Surrogate-model predictions

At the estimated r2SCAN+rVV10 level, cubic Nb₃Al₂C(110)/W(110) [Pm3̄n] shows a work of interfacial separation of 5.25 J m⁻².
At the estimated r2SCAN+rVV10 level, tetragonal TiAl(110)/cubic Pd₃Sn(100) shows a work of interfacial separation of 4.95 J m⁻².
According to estimated r2SCAN+rVV10, hexagonal TaSi₂(0001)/cubic YB₆(110) has a work of interfacial separation of 3.13 J m⁻².
At the estimated r2SCAN+rVV10 level, tetragonal TiAl₃(101)/cubic Li₂Te(110) (remark: this method failed a lab check: work of separation) shows a work of interfacial separation of 0.87 J m⁻².
According to estimated r2SCAN+rVV10, Zn(0001) on BeAl2O4(100) (olivine structure) (remark: this method failed a lab check: a work of adhesion's change between two substrates) has a work of separation (WoS) of 1.09 J m⁻².
At the estimated r2SCAN+rVV10 level, monoclinic CoGe(100)/rhombohedral Ni₃Se₂(101̄1) shows a work of interfacial separation of 1.53 J m⁻².
According to estimated r2SCAN+rVV10, Fm-3m Li2Te(111) on Cmc21 Sr2Nb2O7(010) has a work of interfacial separation of 0.7 J m⁻².
At the estimated r2SCAN+rVV10 level, Li(110) on Al2SiO5(001) (andalusite structure) (remark: this method failed a lab check: a work of adhesion's change between two substrates) shows a work of separation (WoS) of 1.58 J m⁻².
At the estimated r2SCAN+rVV10 level, P63/mmc Zr2InN(0001) on Pnma SrIn2O4(001) (remark: this method failed a lab check: work of separation) shows a work of interfacial separation of 3.81 J m⁻².
According to estimated r2SCAN+rVV10, Fm-3m RbI(100) on I4/mmm CsAuCl3(112) has a work of interfacial separation of 0.13 J m⁻².
According to estimated r2SCAN+rVV10, cubic Cu(111)/cubic SrO(100) (remark: this method failed a lab check: work of separation) has a work of interfacial separation of 0.8 J m⁻².
According to estimated r2SCAN+rVV10, tetragonal IrO₂(110)/trigonal SrMg₂N₂(101̄1) (remark: this method failed a lab check: work of separation) has a work of interfacial separation of 1.81 J m⁻².
At the estimated r2SCAN+rVV10 level, SiO₂(100) [P4₁2₁2]/cubic PrN(100) shows a work of interfacial separation of 2.24 J m⁻².
According to estimated r2SCAN+rVV10, I-42m Cu2CdGeSe4(001) on F-43m GaAs(100) has a work of interfacial separation of 1.22 J m⁻².
At the estimated r2SCAN+rVV10 level, cubic Co(100)/trigonal SrZn₂As₂(101̄1) (remark: this method failed a lab check: work of separation) shows a work of interfacial separation of 1.89 J m⁻².
At the estimated r2SCAN+rVV10 level, cubic RhSi(100)/hexagonal NbN(101̄0) shows a work of interfacial separation of 1.97 J m⁻².